At the ML-r2SCAN with HSE06's shift level, amorphous Hf55La45 oxide (remark: a learned potential made the glass; this method failed a lab check) shows a refractive index (633 nm) of 2.064. At the ML-DFT-r2SCAN level, YSc2Al3Te9 [Cmc21] shows a r2SCAN gap without SOC of 1.05 eV.